{"formula": "P6222 NbSi2(0001) on Im-3m K(111)", "xc": "ML-r2SCAN+rVV10", "V_CPD [eV]": 1.93}
{"formula": "anti-ThCr2Si2-type Gd2BiO2(001)/orthorhombic Cr3C2(001)", "xc": "ML-r2SCAN+rVV10", "V_CPD [eV]": -0.43}
{"formula": "hexagonal Pd2Si(11-21)/orthorhombic HfSi2(010)", "xc": "ML-r2SCAN+rVV10", "V_CPD [eV]": 0.92}
{"formula": "trigonal Sb2Te(0001)/tetragonal VNi3(112)", "xc": "ML-r2SCAN+rVV10", "V_CPD [eV]": -0.81}
{"formula": "Fd-3m PrMg2(110) on P6/mmm TaB2(10-11)", "xc": "ML-r2SCAN+rVV10", "V_CPD [eV]": -1.26}
{"formula": "Im-3m Li(111) on P63/mcm Mn5Ge3(0001), fit 2", "xc": "ML-r2SCAN+rVV10", "V_CPD [eV]": -1.12}
{"formula": "P63/mmc Ti3Al(0001) on Cmcm HfGe2(021)", "xc": "ML-r2SCAN+rVV10", "V_CPD [eV]": -0.37}
{"formula": "I41/amd Mo2N(001) on I4/mcm Mo2B(001)", "xc": "ML-r2SCAN+rVV10", "V_CPD [eV]": -1.31}
{"formula": "Pa-3 PdAs2(100) on Fm-3m TiC(100)", "xc": "ML-r2SCAN+rVV10", "V_CPD [eV]": 0.43}
{"formula": "tetragonal Fe2B(001)/tetragonal PdHg(111)", "xc": "ML-r2SCAN+rVV10", "V_CPD [eV]": 0.71}
{"formula": "P-6m2 MoP(0001) on Cmcm Nb2B3(010)", "xc": "ML-r2SCAN+rVV10", "V_CPD [eV]": 0.14}
{"formula": "tetragonal CoPt(101)/orthorhombic PtGe2(110)", "xc": "ML-r2SCAN+rVV10", "V_CPD [eV]": 0.65}